Estimates, from a fitted model

ML-estimated workfunction [eV]
SnP₂Se₆ = 4.8
monoclinic SnH₆NCl₃O (Pc, #7) = 4.9
Nb0.85Cr0.15C0.93 = 4.0
P₀.₉₉Te₀.₀₁ = 4.4
CaO₆PtSr₃ = 3.6
Zn1.48Sn0.52N2 = 4.7
cubic Mg₃MnO (Pm3̄m, #221) = 3.9
Cr₆CoTe₂ = 4.3
Ge₁₄H₈Cd₃N₁₀S₆ = 5.0
SnCdClBr₅ = 5.5
La0.8Ca0.2O6 (Pm-3m) = 5.1
In₃Se₄ = 4.8
CoGa2 = 4.5
Eu₂V₉Ga₅ = 3.8
Hf₂Co₁₂P₇ = 4.5
V5Se8 = 5.0
Ru0.98Rh0.02 (P63/mmc) = 5.2
GeH₆CBr₃N = 4.8
ZnC₂ = 5.1
K₂ZnO₂ = 3.3
SbSnCl = 4.7
Hf2V7Fe12 = 4.3
La₀.₃₈Sr₀.₆₂B₆ = 2.6
AlSiTe = 5.0
ScTeCl = 4.9
CeAl₀.₆₂B₅.₅₈ = 2.7
TiGe = 4.2
Nb₀.₀₂V₀.₉₈Se₂ = 5.2
Mg₀.₇₅Zn₀.₂₅ = 3.7
AgBiSe₂Cl₆ = 5.5
Be₀.₀₆Br₄Cr₀.₉₄ = 5.5
tetragonal AuBr₄ (I4₁/amd, #141) = 5.7